Machine-learning estimates, not calculations

Formula  Method  Remark  Work of interfacial separation [J m-2]
film of FePd(001) [P4/mmm] on FeCo(110) [Pm-3m]  ML-r²SCAN+rVV10  -  5.5
Pnma PtSi(100) on Fm-3m CsF(100)  ML-r²SCAN+rVV10  this method failed a lab check: work of separation  0.6
I-4 ZnAl2Se4(001) on F-43m GaP(100)  ML-r²SCAN+rVV10  -  1.3
P-31m Ta2N(0001) on Immm Sr2PdO3(001)  ML-r²SCAN+rVV10  this method failed a lab check: work of separation  2.1